Machine-learning estimates for possibly hypothetical materials (not first-principles results):

At the ML-r²SCAN+rVV10 level, Sc2Bi4S9 (P-3c1) shows an estimated minimum vertical band gap in the presence of SOC of 1.11 eV.
According to ML-HSE06, Li<sub>2</sub>CdSnSe<sub>4</sub> (Pmn2<sub>1</sub>) has an estimated minimum vertical band gap in the presence of SOC of 2.17 eV.
According to ML-HSE06, Na<sub>2</sub>CsNbTe<sub>4</sub> (I-42m) has an estimated minimum vertical band gap in the presence of SOC of 1.54 eV.
At the ML-r2SCAN level, Ba2CoWO6 (No. 14) shows an estimated minimum vertical band gap in the presence of SOC of 1.79 eV.
At the ML-r²SCAN+rVV10 level, Li(XeF<sub>2</sub>)<sub>3</sub>(NF<sub>6</sub>) (P2<sub>1</sub>/c) shows an estimated minimum vertical band gap in the presence of SOC of 3.54 eV.
At the ML-HSE06 level, Ba<sub>3</sub>RaSb<sub>4</sub>H<sub>4</sub> (R3m) shows an estimated minimum vertical band gap in the presence of SOC of 0.94 eV.
At the ML-HSE06 level, Sn10As5Cl3O20F2 (Ama2) shows an estimated minimum vertical band gap in the presence of SOC of 3.52 eV.
According to ML-HSE06, K<sub>2</sub>HgCl<sub>4</sub> (Cmmm) has an estimated minimum vertical band gap in the presence of SOC of 3.96 eV.
At the ML-r2SCAN level, ordered Na<sub>2</sub>Sn<sub>0.5</sub>Ge<sub>0.5</sub>O<sub>3</sub> (Cc) shows an estimated minimum vertical band gap in the presence of SOC of 3.19 eV.
According to ML-HSE06, IrAsSe (Pca2<sub>1</sub>) has an estimated minimum vertical band gap in the presence of SOC of 2.41 eV.
At the ML-HSE06 level, CaSnF<sub>6</sub> (Fm-3m) shows an estimated minimum vertical band gap in the presence of SOC of 8.28 eV.
According to ML-HSE06, ordered W<sub>0.25</sub>Mo<sub>0.75</sub>S<sub>2</sub> (P-6m2) has an estimated minimum vertical band gap in the presence of SOC of 1.50 eV.
According to ML-HSE06, Yb<sub>8</sub>Sm<sub>7</sub>BiO<sub>24</sub> (P2<sub>1</sub>/c) (remark: 4f levels left out) has an estimated minimum vertical band gap in the presence of SOC of 3.29 eV.
According to ML-r²SCAN+rVV10, C<sub>9</sub>H<sub>25</sub>NOTiGe<sub>2</sub> (P-1) has an estimated minimum vertical band gap in the presence of SOC of 2.99 eV.
According to ML-r2SCAN, Tl<sub>2</sub>MnO<sub>3</sub> (Pnma) has an estimated minimum vertical band gap in the presence of SOC of 1.19 eV.
According to ML-r2SCAN, ordered HfMg<sub>0.5</sub>Cd<sub>0.5</sub>Sc<sub>2</sub>Se<sub>6</sub> (R3) has an estimated minimum vertical band gap in the presence of SOC of 1.54 eV.
According to ML-HSE06, K<sub>2</sub>Al<sub>2</sub>Sb<sub>2</sub>O<sub>7</sub> (P-3m1) has an estimated minimum vertical band gap in the presence of SOC of 4.80 eV.
According to ML-HSE06, Ge<sub>2</sub>PbW<sub>3</sub>Se<sub>6</sub>S<sub>6</sub> (Cc) has an estimated minimum vertical band gap in the presence of SOC of 1.45 eV.
At the ML-HSE06 level, K<sub>2</sub>RbTaTe<sub>4</sub> (I-42m) shows an estimated minimum vertical band gap in the presence of SOC of 1.67 eV.
According to ML-HSE06, Cs<sub>3</sub>InSb<sub>2</sub> (Pnma) has an estimated minimum vertical band gap in the presence of SOC of 1.17 eV.
At the ML-HSE06 level, Ba<sub>9</sub>Ca<sub>6</sub>S<sub>2</sub>O<sub>21</sub> (Pm) shows an estimated minimum vertical band gap in the presence of SOC of 4.33 eV.
At the ML-r²SCAN+rVV10 level, Ba<sub>4</sub>Sn<sub>3</sub>GeTe<sub>3</sub>O<sub>21</sub> (P312) shows an estimated minimum vertical band gap in the presence of SOC of 3.51 eV.
According to ML-HSE06, Li3Sr3NAs2 (R-3m) has an estimated minimum vertical band gap in the presence of SOC of 1.72 eV.
At the ML-r²SCAN+rVV10 level, K4Ho3BiTe8 (P-1) (remark: 4f levels left out) shows an estimated minimum vertical band gap in the presence of SOC of 1.68 eV.